Values estimated by a neural network for real and hypothetical materials (not first-principles results)

At the ML-r2SCAN level, V$_6$NiAu intermetallic (Pm$\bar{3}$) shows a volume-normalized absorption cross section of a small nanosphere in water (400–700 nm) of 11 μm²/μm³.

According to ML-r2SCAN, ZrRhInPd$_4$ intermetallic (Cm) has a volume-normalized absorption cross section of a small nanosphere in water (400–700 nm) of 12 μm²/μm³.

At the ML-r2SCAN level, BaYAl intermetallic (P4/nmm) shows a volume-normalized absorption cross section of a small nanosphere in water (400–700 nm) of 21 μm²/μm³.

According to ML-r2SCAN, AgMoFe$_4$ intermetallic (F$\bar{4}$3m) has a volume-normalized absorption cross section of a small nanosphere in water (400–700 nm) of 11 μm²/μm³.

At the ML-r2SCAN level, CaBi intermetallic (Cmcm) shows a volume-normalized absorption cross section of a small nanosphere in water (400–700 nm) of 14 μm²/μm³.

At the ML-r2SCAN level, BaCu$_4$Mn$_2$ intermetallic (I4/mcm) shows a volume-normalized absorption cross section of a small nanosphere in water (400–700 nm) of 20 μm²/μm³.

According to ML-r2SCAN, Sr$_5$FeAs$_4$ (strontium iron arsenide) (P4/mmm) has a volume-normalized absorption cross section of a small nanosphere in water (400–700 nm) of 11 μm²/μm³.

At the ML-r2SCAN level, Y$_2$Rh$_5$Zn$_2$Bi intermetallic (P4/mbm) shows a volume-normalized absorption cross section of a small nanosphere in water (400–700 nm) of 17 μm²/μm³.

According to ML-r2SCAN, Sc$_2$Rh$_2$Al intermetallic (Immm) has a volume-normalized absorption cross section of a small nanosphere in water (400–700 nm) of 15 μm²/μm³.

At the ML-r2SCAN level, Sr$_2$RhSi (strontium rhodium silicide) (P2$_1$/m) shows a volume-normalized absorption cross section of a small nanosphere in water (400–700 nm) of 25 μm²/μm³.

At the ML-r2SCAN level, PrTi$_2$Zn$_{20}$ intermetallic (Fd$\bar{3}$m) shows a volume-normalized absorption cross section of a small nanosphere in water (400–700 nm) of 10 μm²/μm³.

According to ML-r2SCAN, Sc$_2$ZrPt$_2$ intermetallic (P4/mbm) has a volume-normalized absorption cross section of a small nanosphere in water (400–700 nm) of 19 μm²/μm³.

According to ML-r2SCAN, Ni5Ag (Im-3) has a volume-normalized absorption cross section of a small nanosphere in water (400–700 nm) of 17 μm²/μm³.

According to ML-r2SCAN, Fe9 Ge3 La4 Pt12 Sr2 (P4/m) has a volume-normalized absorption cross section of a small nanosphere in water (400–700 nm) of 15 μm²/μm³.

According to ML-r2SCAN, LaAgAu (C2/m) has a volume-normalized absorption cross section of a small nanosphere in water (400–700 nm) of 27 μm²/μm³.

According to ML-r2SCAN, Sm3GaFe4 (Pnma) has a volume-normalized absorption cross section of a small nanosphere in water (400–700 nm) of 15 μm²/μm³.

At the ML-r2SCAN+rVV10 level, Cs$_3$TlCr$_2$H$_3$ (cesium thallium chromium hydride) (P31m) shows a volume-normalized absorption cross section of a small nanosphere in water (400–700 nm) of 17 μm²/μm³.

According to ML-r2SCAN, Hf$_2$Co$_2$Al intermetallic (Immm) has a volume-normalized absorption cross section of a small nanosphere in water (400–700 nm) of 14 μm²/μm³.

At the ML-r2SCAN level, Ga1 Ge2 Sr1 (P4/mmm) shows a volume-normalized absorption cross section of a small nanosphere in water (400–700 nm) of 14 μm²/μm³.

At the ML-r2SCAN level, ZrPdAu intermetallic (P4/mmm) shows a volume-normalized absorption cross section of a small nanosphere in water (400–700 nm) of 9 μm²/μm³.

According to ML-r2SCAN, Cu$_2$Co$_4$Os$_2$C (copper cobalt osmium carbide) (I4/mmm) has a volume-normalized absorption cross section of a small nanosphere in water (400–700 nm) of 13 μm²/μm³.

At the ML-r2SCAN+rVV10 level, Ba$_5$NdS$_6$ (barium neodymium sulfide) (C2/m) shows a volume-normalized absorption cross section of a small nanosphere in water (400–700 nm) of 1.4 μm²/μm³.

At the ML-r2SCAN level, PdCuCo$_{14}$ intermetallic (P4/mmm) shows a volume-normalized absorption cross section of a small nanosphere in water (400–700 nm) of 14 μm²/μm³.

According to ML-r2SCAN, Ir$_5$PbBi intermetallic (P4/mmm) has a volume-normalized absorption cross section of a small nanosphere in water (400–700 nm) of 11 μm²/μm³.

At the ML-r2SCAN level, Nb4GeB4 (Immm) shows a volume-normalized absorption cross section of a small nanosphere in water (400–700 nm) of 12 μm²/μm³.

According to ML-r2SCAN, Ba3SrCa2 (P4/mmm) has a volume-normalized absorption cross section of a small nanosphere in water (400–700 nm) of 56 μm²/μm³.

According to ML-r2SCAN, Pd$_2$Cu$_2$Zn$_2$Au intermetallic (C2/m) has a volume-normalized absorption cross section of a small nanosphere in water (400–700 nm) of 25 μm²/μm³.

According to ML-r2SCAN, Sb5 Si3 Zr4 (P$\bar{4}$m2) has a volume-normalized absorption cross section of a small nanosphere in water (400–700 nm) of 8.6 μm²/μm³.

At the ML-r2SCAN level, tetragonal intermetallic DyPt2Au2 (P4/nmm) shows a volume-normalized absorption cross section of a small nanosphere in water (400–700 nm) of 15 μm²/μm³.

According to ML-r2SCAN, Zr$_3$Sc$_8$Sn intermetallic (P3m1) has a volume-normalized absorption cross section of a small nanosphere in water (400–700 nm) of 16 μm²/μm³.

At the ML-r2SCAN level, LiZn3GaAg24Sn3 (R-3) shows a volume-normalized absorption cross section of a small nanosphere in water (400–700 nm) of 22 μm²/μm³.

According to ML-r2SCAN, ScTi$_5$N$_4$ (scandium titanium nitride) (C2/m) has a volume-normalized absorption cross section of a small nanosphere in water (400–700 nm) of 18 μm²/μm³.